Predictions of a model fitted to DFT for known or invented materials:

When orthorhombic Y2Au3Zn2 (space group Cmcm, #63) is calculated with ML-r²SCAN+D4, the bulk modulus B is 101 GPa. When ZnCd3Ge2As6 (space group Cc) is calculated with ML-r2SCAN meta-GGA, the bulk modulus B is 59 GPa.